Surrogate-model predictions

We ran surrogate r2SCAN+rVV10 on I4/mmm Ca4Sb2O (001) with a P4/mcc NbTe4 (110) overlayer (remark: this method failed a lab check: work of separation) and found that its interfacial work of separation is 0.42 J m-2. When P63/mmc Tm (10-11) with a Fm-3m Al (110) overlayer is calculated with surrogate r2SCAN+rVV10, the interfacial work of separation is 2.67 J m-2. When I41/amd Mo2N(001) on Pm-3m HoTl(100) is calculated with surrogate r2SCAN+rVV10, the interfacial work of separation is 3.14 J m-2. We ran surrogate r2SCAN+rVV10 on Pm-3m SrTl (100) with a Pnma Ir2Si (001) overlayer and found that its interfacial work of separation is 2.76 J m-2. We ran surrogate r2SCAN+rVV10 on the Cu (001)–Pt-terminated PtCoO2 (0001) interface (remark: this method has passed no lab check, and failed one on pairs that react) and found that its interfacial work of separation is 5.06 J m-2. When Pm-3m NdCd (100) with a Pm-3m MgPd (111) overlayer is calculated with surrogate r2SCAN+rVV10, the interfacial work of separation is 2.8 J m-2. When Fm-3m Ag (110) with a P63/mmc CrSb (0001) overlayer is calculated with surrogate r2SCAN+rVV10, the interfacial work of separation is 2 J m-2. We ran surrogate r2SCAN+rVV10 on P6/mmm LaCu2(10-11) on Pm-3m AuZn(100) and found that its interfacial work of separation is 2.49 J m-2. When F-43m InSb (110) with a Pm-3m NiAl (110) overlayer is calculated with surrogate r2SCAN+rVV10 (remark: this method failed a lab check: work of separation), the interfacial work of separation is 1.31 J m-2. We ran surrogate r2SCAN+rVV10 on Fm-3m NaF (100) with a Fm-3m LaSe (100) overlayer (remark: this method failed a lab check: work of separation) and found that its interfacial work of separation is 0.42 J m-2. When I4/mmm XeF2 (101) with a Pnma LaAsTe (100) overlayer is calculated with surrogate r2SCAN+rVV10, the interfacial work of separation is 2.23 J m-2. We ran surrogate r2SCAN+rVV10 on Cmce BaB2Se6 (001) with a Pm-3m NbIr3 (110) overlayer (remark: this method failed a lab check: work of separation) and found that its interfacial work of separation is 2.1 J m-2. We ran surrogate r2SCAN+rVV10 on R-3 CaMgC2O6 (10-11) with a P42/mnm ZnF2 (101) overlayer and found that its interfacial work of separation is 0.8 J m-2. When Pm-3m LuPd (100) with a Pnma PdSi (111) overlayer is calculated with surrogate r2SCAN+rVV10, the interfacial work of separation is 3.57 J m-2. We ran surrogate r2SCAN+rVV10 on P-6m2 InSe (0001) with a R-3c LaAlO3 (0001) overlayer and found that its interfacial work of separation is 0.29 J m-2. When Fd-3m ZrW2 (111) with a P4/mmm FePt (001) overlayer is calculated with surrogate r2SCAN+rVV10, the interfacial work of separation is 5.47 J m-2. When P4/mmm PdHg(101) on P63/mmc BaAgSb(10-10) is calculated with surrogate r2SCAN+rVV10 (remark: this method failed a lab check: work of separation), the interfacial work of separation is 1.08 J m-2. When Pm-3m HoHg (111) with a Fm-3m InTe (100) overlayer is calculated with surrogate r2SCAN+rVV10, the interfacial work of separation is 2.06 J m-2. We ran surrogate r2SCAN+rVV10 on Fd-3m YPt2 (100) with a Pm-3m PdCu3 (100) overlayer and found that its interfacial work of separation is 3.37 J m-2. When I4/mcm Zr2Si (101) with a P63/mmc Ti3AlC2 (0001) overlayer is calculated with surrogate r2SCAN+rVV10, the interfacial work of separation is 3.4 J m-2. We ran surrogate r2SCAN+rVV10 on F-43m GaAs (100) with a Cmcm LaRh (010) overlayer (remark: this method failed a lab check: work of separation) and found that its interfacial work of separation is 2.63 J m-2. When R-3c Cr2O3 (0001) with a F-43m GaSb (110) overlayer is calculated with surrogate r2SCAN+rVV10, the interfacial work of separation is 0.69 J m-2. We ran surrogate r2SCAN+rVV10 on Pm-3m TiRe(100) on F-43m GaSb(100) (remark: this method failed a lab check: work of separation) and found that its interfacial work of separation is 3.37 J m-2. We ran surrogate r2SCAN+rVV10 on F-43m BAs(110) on R-3m Tl2O(0001) and found that its interfacial work of separation is 0.35 J m-2.